# Surrogate-model predictions

formula	symmetry	theory	net magnetic moment [μB/atom]
ZnCd3Te4	No. 215	ML-r2SCAN	0.000
SrCo	No. 12	ML-r2SCAN	0.002
ZnNiB2O5	No. 2	ML-r2SCAN	0.000
Ti23GaSb9	No. 25	ML-r2SCAN	0.001
Zn2Ag6Mo3I5Br19	Pmmn	ML-r2SCAN+rVV10	0.010
NiAs5S6	No. 148	ML-r2SCAN+rVV10	0.001
Na2In2Co6GeSe10	No. 4	ML-rev-vdW-DF2	0.000
Mg3Mn7B2	No. 166	ML-r2SCAN	0.001
HfNi2N3	No. 71	ML-r2SCAN	0.001
antimony telluride	No. 173	ML-r2SCAN+D4	0.000
LuPa3NiB	No. 191	ML-r2SCAN	0.001
MgB2Se2	R-3m	ML-HSE06+D3	0.000
Co2Nb2O7	No. 12	ML-r2SCANh	0.000
Zr2TiTe4	C2/m	ML-r2SCAN+rVV10	0.001
LiTaIrGa	No. 216	ML-r2SCAN	0.000
CuHg2BSe4	No. 82	ML-r2SCAN	0.000